Surrogate-model predictions

crystal & functional & remark & work of separation [J/m²] \\
\hline
P63/mmc Ti2AlN(10-10) on P-3m1 TiSe2(0001) & estimated r2SCAN+rVV10 & - & 1.06 \\
Immm V3B4(001) on P63mc InN(10-10) & estimated r2SCAN+rVV10 & this method failed a lab check: work of separation & 3.16 \\
cubic SrMg(111)/hexagonal Cr$_2$AlC(0001) interface & estimated r2SCAN+rVV10 & - & 2.51 \\
D03 Fe$_3$Al(110)/rhombohedral PdCoO$_2$(01$\bar{1}$2) interface & estimated r2SCAN+rVV10 & - & 3.54 \\
Mn5Si3-type Y$_5$Si$_3$(0001)/cubic YZn(111) interface & estimated r2SCAN+rVV10 & - & 2.52 \\
monoclinic ZnV$_2$O$_6$(201)/rhombohedral Ga$_2$O$_3$(10$\bar{1}$1) interface & estimated r2SCAN+rVV10 & - & 2 \\
TiAl(101) on YAlO3(010) (orthorhombic perovskite structure) & estimated r2SCAN+rVV10 & this method failed a lab check: a work of adhesion's change between two substrates & 2.61 \\
hexagonal La(0001)/tetragonal HfH$_2$(101) interface & estimated r2SCAN+rVV10 & - & 1.92 \\
Pm-3m FeNi3(100) on Pm-3m TbZn(100) & estimated r2SCAN+rVV10 & - & 4.35 \\
antiperovskite Ti$_3$InN(100)/fcc Pd(100) interface & estimated r2SCAN+rVV10 & - & 4.44 \\
MAX-phase V$_2$GaC(0001)/monoclinic Ga$_4$GeO$_8$(20$\bar{1}$) interface & estimated r2SCAN+rVV10 & this method failed a lab check: work of separation & 1.8 \\
cubic MgAg(100)/cubic ZnGa$_2$O$_4$(110) interface & estimated r2SCAN+rVV10 & this method failed a lab check: work of separation & 1.87 \\